Calculated results with some random noise added

compound, symmetry, case, functional, remark, result
ZrSiO4, #141, "migration of the lithium interstitial, zircon-type, q = +1", approximate r2SCAN, -, Em along [0 0 1] 0.31 eV
low quartz (SiO2), -, phosphorus–tin complex (PSi–SnSi), approximate HSE06, -, "Eb ((P_Si-Sn_Si)⁺ from P_Si⁺ + Sn_Si⁰, energy cost of separating the pair) 0.27 eV"
3C-SiC, F-43m, Al on Si's site next to C on Si's site, approximate HSE06, -, Ec − ε(0/-) 2.03 eV
AlN, -, boron–hydrogen complex (B_Al–H_i), approximate HSE06, -, ε(+/-) − Ev 3.6 eV
bixbyite In2O3, Ia-3, Sn on In's site next to a vacancy of In, approximate HSE06, -, "Eb ((Sn_In-Vac_In)²⁻ from Sn_In⁺ + Vac_In³⁻, energy cost of separating the pair) 1.26 eV"
monoclinic HfO2, P21/c, N on O's site next to interstitial Cu, approximate HSE06, the host may rearrange around N_O–Cu_i(+6); N_O–Cu_i(+6) may not be converged; the host may rearrange around N_O(+6); N_O(+6) may not be converged, "Eb (Fermi level at the host's own trapped hole's level, energy cost of separating the pair) -2.68 eV"
corundum (Al2O3), -, carbon–gallium complex (CO–GaAl), approximate HSE06, -, ε(2+/0) − Ev 2.6 eV
molybdenite (MoS2), #194, carbon–oxygen complex (CS–OS), approximate HSE06, C_S–O_S(-1) has its parts in two layers; at or just beyond a band edge in HSE06, ε(-/2-) − Ev 1.4 eV